Neural-network predictions for possibly hypothetical materials (not simulated directly).

Formula; Space group; Theory; Plasma frequency [eV]
Tb₂CuAl; P4/mmm; ML-r2SCAN meta-GGA; 3.8